Values estimated by a neural network for real and hypothetical materials.

ML-r²SCAN+rVV10 predicts that the (31-1) face of B4H3MgN2O4 [C2/c] (from the bulk band edges) has an ionisation energy of 6.61 eV. ML-r²SCAN+rVV10 gives C12H13BrO2 [C2] (calculated at 300 K) an isotope-pure lattice thermal conductivity (LTC) of 1.46 W/(m K). ML-DFT-r2SCAN predicts that Sr3Ni4Sn4 [Pmmm] has a plasma energy of 3.21 eV. ML-DFT-r2SCAN gives LaZn on SiGe(001) an interfacial energy per unit area (γ_int) of -1.02 J m-2. ML-r²SCAN+rVV10 predicts that HfOSi2 [Cmcm] has a bulk modulus K of 141 GPa. ML-r²SCAN+rVV10 with HSE06 band edges gives the Pt (111)/CeO2 (110) interface a Schottky barrier Φn of 1.20 eV. ML-DFT-r2SCAN gives La6AsP5 [C2/m] a bulk modulus K of 74 GPa. ML-DFT-r2SCAN gives Mn3Al42Co3B4Rh6 [P4/mmm] a bulk modulus K of 132 GPa.